Estimates for ideal, clean interfaces

Tc(0001)/In2Ge2O7(010) interface by ML-estimated r2SCAN+rVV10 (remark: this method failed a lab check: work of separation) -> work of separation 1.87 J/m²
P63/mmc Ta3AlC2(0001) on Pbam Ru5Si3(110) by ML-estimated r2SCAN+rVV10 -> work of separation 5.42 J/m²
NiGe(001)/LaBO3(101) interface by ML-estimated r2SCAN+rVV10 (remark: this method failed a lab check: work of separation) -> work of separation 0.82 J/m²
W2B(211)/SrPd5(11-21) interface by ML-estimated r2SCAN+rVV10 -> work of separation 3.86 J/m²
Ti3Se4(10-10)/Ge(110) interface by ML-estimated r2SCAN+rVV10 (remark: this method failed a lab check: work of separation) -> work of separation 1.45 J/m²
RuAl(100)/MoSi2(001) interface by ML-estimated r2SCAN+rVV10 -> work of separation 5.9 J/m²
Na(110)/SrGeTeO6(11-20) interface by ML-estimated r2SCAN+rVV10 (remark: this method failed a lab check: work of separation) -> work of separation 2.27 J/m²
Ta3N5(110)/Ge(110) interface by ML-estimated r2SCAN+rVV10 -> work of separation 1.19 J/m²
Ta5B6(010)/Pd2Ge(10-10) interface by ML-estimated r2SCAN+rVV10 -> work of separation 3.97 J/m²
Bi4Se3(0001)/LaZn(110) interface by ML-estimated r2SCAN+rVV10 -> work of separation 1.95 J/m²
Ni2Si(101)/TaBO4(110) interface by ML-estimated r2SCAN+rVV10 (remark: this method failed a lab check: work of separation) -> work of separation 1.37 J/m²
NiAl(110) on BaSO4(100) (baryte structure) by ML-estimated r2SCAN+rVV10 (remark: this method failed a lab check: a work of adhesion's change between two substrates) -> work of separation 0.49 J/m²
Hf3AlN(001)/NaCl(110) interface by ML-estimated r2SCAN+rVV10 (remark: this method failed a lab check: work of separation) -> work of separation 0.7 J/m²
Cu(111)/KCl(100) interface by ML-estimated r2SCAN+rVV10 (remark: this method failed a lab check: work of separation) -> work of separation 0.34 J/m²
VIr3(100)/HfW2(111) interface by ML-estimated r2SCAN+rVV10 -> work of separation 6.44 J/m²
MnO(100)/LiAlSi(110) interface by ML-estimated r2SCAN+rVV10 -> work of separation 1.05 J/m²
HfSi2(010)/ZrGe(110) interface by ML-estimated r2SCAN+rVV10 -> work of separation 2.59 J/m²
Bi2Te2Se(0001)/SrMg2Bi2(0001) interface by ML-estimated r2SCAN+rVV10 -> work of separation 0.36 J/m²
Ba3SnO(111)/CuBr(111)A interface by ML-estimated r2SCAN+rVV10 (remark: this method failed a lab check: work of separation) -> work of separation 1.61 J/m²
Nb3Ge(110)/tetragonal MoO2(101) interface by ML-estimated r2SCAN+rVV10 -> work of separation 3.56 J/m²
Pnma MoGe2(100) on Pmmn Cu3Al(001) by ML-estimated r2SCAN+rVV10 -> work of separation 2.81 J/m²
TiTe2(0001)/CoGe2(111) interface by ML-estimated r2SCAN+rVV10 -> work of separation 0.62 J/m²
LaMg2(111)/NiMnSb(111) interface by ML-estimated r2SCAN+rVV10 -> work of separation 2.27 J/m²
PtSb(10-10)/TlBr(110) interface by ML-estimated r2SCAN+rVV10 (remark: this method failed a lab check: work of separation) -> work of separation 0.4 J/m²